# Properties predicted by machine learning for possibly hypothetical materials

According to ML-r2SCAN+rVV10, the Au (111)–N-terminated Ti3AlN (001) (antiperovskite structure) interface (remark: this method failed a lab check) has a separation work of 2.6 J m⁻². At the ML-r2SCAN+rVV10 level, the Ta (110)–MoB2 (10−14) (rhombohedral MoB2 structure) interface (remark: this method failed a lab check) shows a separation work of 4.9 J m⁻². At the ML-r2SCAN+rVV10 level, the Al (001)–CaWO4 (001) (scheelite structure) interface (remark: this method failed a lab check) shows a separation work of 0.6 J m⁻². At the ML-r2SCAN+rVV10 level, the Zn (0001)–In2O3 (0001) (corundum structure) interface (remark: this method failed a lab check) shows a separation work of 1.1 J m⁻². According to ML-r2SCAN+rVV10, Fe(110) on Re-ended ReB2(0001) (rhenium diboride structure) (remark: this method failed a lab check) has a separation work of 5.3 J m⁻². At the ML-r2SCAN+rVV10 level, Zn(0001) on SrO(001) (rock salt structure) (remark: this method failed a lab check) shows a separation work of 0.8 J m⁻². According to ML-r2SCAN+rVV10, AgMg(110) on VSi2(11−21) (C40 structure) (remark: this method failed a lab check) has a separation work of 2.0 J m⁻². According to ML-r2SCAN+rVV10, the Cu (111)–MoSi2 (001) (molybdenum disilicide structure) interface (remark: this method failed a lab check) has a separation work of 3.3 J m⁻². According to ML-r2SCAN+rVV10, the Sn (100)–MgF2 (110) (rutile structure) interface (remark: this method failed a lab check) has a separation work of 0.4 J m⁻². At the ML-r2SCAN+rVV10 level, the Ta (110)–Li3PO4 (110) (lithiophosphate structure) interface (remark: this method failed a lab check) shows a separation work of 0.7 J m⁻². At the ML-r2SCAN+rVV10 level, Sb(0001) on TiSi(001) (FeB structure) (remark: this method failed a lab check) shows a separation work of 1.0 J m⁻². According to ML-r2SCAN+rVV10, the Ag (111)–B-terminated HfB2 (0001) (aluminium diboride structure) interface (remark: this method failed a lab check) has a separation work of 2.9 J m⁻². At the ML-r2SCAN+rVV10 level, the RuAl (110)–NaTaO3 (001) (orthorhombic perovskite structure) interface (remark: this method failed a lab check) shows a separation work of 1.3 J m⁻². According to ML-r2SCAN+rVV10, the Pb (111)–MoO3 (100) (molybdite structure) interface (remark: this method failed a lab check) has a separation work of 0.6 J m⁻². At the ML-r2SCAN+rVV10 level, the Cd (0001)–Pd2Si (11−21) (Fe2P structure) interface (remark: this method failed a lab check) shows a separation work of 1.8 J m⁻². At the ML-r2SCAN+rVV10 level, the TiAl (101)–ZrC (110) (rock salt structure) interface (remark: this method failed a lab check) shows a separation work of 4.3 J m⁻². According to ML-r2SCAN+rVV10, the Rh (111)–ScN (001) (rock salt structure) interface (remark: this method failed a lab check) has a separation work of 2.3 J m⁻². At the ML-r2SCAN+rVV10 level, the Sn (100)–C-terminated Ti3AlC (001) (antiperovskite structure) interface (remark: this method failed a lab check) shows a separation work of 1.9 J m⁻². At the ML-r2SCAN+rVV10 level, the Cu (001)–Si2N2O (110) (sinoite structure) interface (remark: this method failed a lab check) shows a separation work of 1.7 J m⁻². At the ML-r2SCAN+rVV10 level, Cu(111) on PbF2(111) (fluorite structure) (remark: this method failed a lab check) shows a separation work of 0.6 J m⁻². At the ML-r2SCAN+rVV10 level, the Bi (0001)–LaGaO3 (100) (orthorhombic perovskite structure) interface (remark: this method failed a lab check) shows a separation work of 0.4 J m⁻². According to ML-r2SCAN+rVV10, the Os (0001)–CaO (001) (rock salt structure) interface (remark: this method failed a lab check) has a separation work of 1.0 J m⁻². At the ML-r2SCAN+rVV10 level, Cu(001) on NbSi2(11−21) (C40 structure) (remark: this method failed a lab check) shows a separation work of 3.2 J m⁻². According to ML-r2SCAN+rVV10, the Re (0001)–B-terminated MoB2 (0001) (rhombohedral MoB2 structure) interface (remark: this method failed a lab check) has a separation work of 4.8 J m⁻².